ML-r²SCAN predicts that K4OsS5 (I4/m) has a conduction-band effective mass parallel to the ab plane of 5.2 m_0.
ML-r2SCAN+rVV10 predicts that B14H19O (P-1) has a cohesive energy of 4.31 eV per atom.